Approximate values from a learned model for known or invented materials (not simulated directly)

With ML-DD-RSH-CAM, we obtain for a N-on-S substitution (N(S)) in tetragonal AgCuAl₂S₄ (space group I-42m, No. 121) (remark: further charges may be stable) a (0/-1) defect level above the top of the valence band of 1.57 eV.
Calculations on the a-La₀.₆Zr₀.₄O₁.₇/4H-SiC insulator-semiconductor interface with ML-r²SCAN with hybrid band edges (remark: a learned potential made the glass; this method failed a lab check) yield a CBO (La₀.₆Zr₀.₄O₁.₇ relative to 4H-SiC) of 0.32 eV.
With ML-DD-RSH-CAM, we obtain for trigonal Si₁₆N₁₇ (space group P31m, No. 157) a predicted band gap Eg of 1.98 eV.
Calculations on a Si(110)/CdGeP₂(110) (I-42d) junction with ML-r²SCAN+rVV10 (remark: this method failed a lab check) yield a work of separation per unit area of 2.52 J m⁻².
Calculations on orthorhombic ZnGa₂Ge₂O₈ (space group Cmce, No. 64) with ML-r2SCAN meta-GGA yield an electron band mass of 0.29 mₑ.
Calculations on MgZn2P2 (space group P-1) with ML-r²SCAN and r²SCAN+rVV10 yield a high-frequency dielectric constant of 10.4.
Calculations on P42/mnm RuO2(100) on P21/c La2SiO5(010) with ML-r²SCAN+rVV10 (remark: this method failed a lab check) yield a work of separation per unit area of 1.07 J m⁻².
Calculations on a (21-31)-oriented surface of hexagonal ZrCdAg₄Te₃ (space group P-6, No. 174) with an ML model of the study of adsorption in HSE06 (starting from r²SCAN's structures) yield a CO adsorption energy (HSE06) of -0.95 eV.
Calculations on monolayer MoSe2 on TaSe2 with ML-r²SCAN+rVV10 with HSE06 band edges (remark: this method failed a lab check) yield a φBn of 1.58 eV.
With ML-r2SCAN meta-GGA, we obtain for a (0 6 1)-oriented surface of orthorhombic Gd₂Ni₂Sn (space group Cmmm, No. 65) a work function φ of 3.54 eV.
Calculations on tetragonal Hf₄PdZn₃ (space group P4/mmm, No. 123) with ML-r2SCAN meta-GGA yield a predicted band gap Eg of 0.00 eV.
Calculations on P-3m1 La2O2Se(0001) on P6222 CrSi2(10-10), fit 2 with ML-r²SCAN+rVV10 (remark: this method failed a lab check) yield a work of separation per unit area of 1.76 J m⁻².
Calculations on Sr3Sn2B6PbO18 (space group R-3) with ML-HSE06, on the structure from r²SCAN+U yield a high-frequency dielectric constant of 3.13.
Calculations on a Cu₆Sn₅(100)/ferroelectric orthorhombic ZrO₂(210) Schottky contact with ML-r²SCAN+rVV10 with HSE06 band edges (remark: this method failed a lab check) yield a φBn of 1.79 eV.
With ML-r²SCAN+rVV10 with HSE06 band edges, we obtain for cubic CdSe(110) deposited on ZnO(0001)A a VBO (CdSe relative to ZnO) of 1.14 eV.
With ML-r2SCAN meta-GGA, we obtain for tetragonal Sr₅Si₃ (space group I4/mcm, No. 140) a rigidity modulus of 23.7 GPa.